Note: every value here is a machine-learned estimate of the named method's result; none was calculated or measured. Some random noise has been added.

The estimated HSE06 value of the neutral-pair binding energy (positive when the pair is more stable than its separate neutral parts) for interstitial C paired with a single Ta interstitial at nearest-neighbour distance in germanium is 2.53 eV.
Result for a cluster of two Mg and one C substituted next to a vacancy in Si (Fd-3m), estimated HSE06 level, overall cluster binding energy (all species neutral, positive when more stable than the fully separated parts): about 4.04 eV.
Within the estimated HSE06 approximation, the trap binding energy (last interstitial only, all species neutral, positive if trapped) for the Be2V complex in Si (Fd-3m) after capturing one Ru atom in an interstitial position takes the value 2.76 eV.
For a single Au interstitial attached to the vacancy-centred C4V cluster in silicon, the neutral-interstitial binding energy expected from estimated HSE06 is 3.91 eV.
Modelling one Al atom in an interstitial position paired with an interstitial Al atom at nearest-neighbour distance in germanium with estimated HSE06, one finds that the neutral-pair binding energy is 0.88 eV.
Turning to Cr on a host lattice site and one Mn atom in an interstitial position on neighbouring sites in silicon, the estimated HSE06 binding energy (neutral pair relative to its separate neutral parts, positive if bound) amounts to 2.2 eV.
For reference, the estimated HSE06 pair dissociation energy (energy needed to split the neutral pair into isolated neutral defects) for substitutional W on the Ge site next to one Cr atom in place of a host Ge atom in Ge (Fd-3m) is 1.5 eV.
In the estimated HSE06 description of Mo at an interstitial site held at a monovacancy with one P substituted in its first shell in Si (remark: all defects neutral), the interstitial-to-cluster binding energy is about 3.25 eV.
Estimated HSE06 predicts the pairwise binding energy for one Zr atom in an interstitial position directly beside an extra Pd atom between lattice sites in silicon (remark: all defects neutral) to be 0.9 eV.
If you need the full dissociation energy (cost of separating the cluster into a vacancy and individual dopants, all neutral) for the vacancy-dopant cluster CSbV in Ge, estimated HSE06 gives 1.4 eV.
For a single Fe interstitial in the first coordination shell of Na at a site normally held by Ge in Ge (Fd-3m), the pair binding energy (energy of the isolated neutral defects minus that of the neutral pair) at the estimated HSE06 level of theory is 2.5 eV.
With the estimated HSE06 functional, the neutral-state binding energy for Nb at a site normally held by Ge paired with one Ta atom in an interstitial position at nearest-neighbour distance in Ge (Fd-3m) works out to 1.6 eV.
The estimated HSE06 data give the total neutral-cluster binding energy for a vacancy decorated with one C and three In on adjacent substitutional sites in Ge as 2.9 eV.
